{"compound": "Ti2Co2Pd", "space_group": "P4/mbm", "system": "palladium–titanium anti-site defect pair, charge: 0", "method": "ML-r²SCAN", "energy cost of swapping two nearby atoms [eV]": 1.29}
{"compound": "La3HfAl4Pd4", "space_group": "Fmm2", "system": "aluminum–palladium anti-site defect pair, charge: 0", "method": "ML-r²SCAN", "energy cost of swapping two nearby atoms [eV]": 0.40}